Task: estimate the ML-r2SCAN+rVV10 result for the neutral $\mathrm{V_{In}}$ defect in tetragonal indium gallium selenide (InGa$_{2}$Se$_{4}$) (P-42m) (at the In-rich extreme).
Answer: formation enthalpy -0.56 eV

Task: estimate the ML model of a dielectric-dependent hybrid+SOC result for a CaSnO$_{3}$/PbGe$_{0.75}$Ti$_{0.25}$O$_{3}$ heterostructure, (001) orientation, at the in-plane lattice constant of LaGaO$_{3}$ (remark: this method failed a lab check).
Answer: CBO (PbTi$_{0.25}$Ge$_{0.75}$O$_{3}$ relative to CaSnO$_{3}$) -0.85 eV

Q: What does ML-r²SCAN give for a-Ni$_{82}$Al$_{9}$Ge$_{9}$ (remark: a learned potential made the glass)?
A: The ρ is 8.37 g/cm^3.

Q: What does ML-HSE06+SOC give for a GaSb$_{0.4375}$P$_{0.5625}$/GaAs heterostructure, (110) orientation, at the in-plane lattice constant of Ge (remark: this method failed a lab check)?
A: The CBO (GaAs relative to GaP$_{0.5625}$Sb$_{0.4375}$) is -0.20 eV.

Task: estimate the ML-r2SCAN+rVV10 with HSE06 band edges result for the TiS$_{2}$–BiOBr monolayer interface (remark: this method failed a lab check).
Answer: electron injection barrier 1.07 eV

Q: What does ML-HSE give for the $\mathrm{C_{Sb}}$ defect in orthorhombic Al$_{2}$Ga$_{2}$SbAs$_{3}$ (Cmc2$_{1}$) (remark: further charges may be stable)?
A: The (-/0) CTL above the VBM is 0.03 eV.

Q: What does ML-r²SCAN give for Ca2BiNbO6 (P21) (temperature: 300)?
A: The direction-averaged phonon thermal conductivity of the isotopically pure crystal at 300 K from the Boltzmann transport equation with r2SCAN is 1.78 W m-1 K-1.

Task: estimate the ML-r²SCAN result for a (01-11) slab of trigonal aluminum niobium oxide (Al$_{3}$NbO$_{4}$) (P3m1).
Answer: specific surface energy 1.43 J m-2